Output of a DFT surrogate for known or invented materials:

ML-r2SCAN+rVV10 gives orthorhombic Au4 Ba9 Bi4 Ta1 Te2 in #38 a modulus of rigidity (G) of 17.0 GPa.
ML-r2SCAN+rVV10 predicts that a NdTe(100)/PbPo(100) junction (remark: this method failed a lab check) has an interfacial work of separation of 0.78 J/m2.
ML-r2SCAN+rVV10 predicts that amorphous Ti88Cu12 oxide (remark: a learned potential made the glass) has a Young modulus of 119 GPa.
ML-r²SCAN predicts that Ti2NbZnB4 in P-6m2 has a bulk modulus of 198 GPa.
ML-r²SCAN gives rhombohedral Hf4 P6 S24 Zn1 in #148 an effective mass (holes) of 4.2 mₑ.
ML-r2SCAN+rVV10 with HSE06 band edges gives Ca replacing Y in orthorhombic Ba1 Cu1 Se3 Y1 in #63 (in the growth that favours it most) (remark: further charges may be stable) a formation energy for EF in the middle of the band gap of -0.10 eV.
ML-HSE06 predicts that a missing Os atom in orthorhombic As8 Bi1 Co1 Os7 Sb7 in #31 (remark: further charges may be stable) has an acceptor ionization energy (0/−) of 0.53 eV.
ML-r2SCAN with HSE06 band edges predicts that interstitial Te in trigonal Ba1 Ge1 O6 Te1 in #149 (in the growth that favours it most) (remark: further charges may be stable) has a formation energy for EF in the middle of the band gap of 3.35 eV.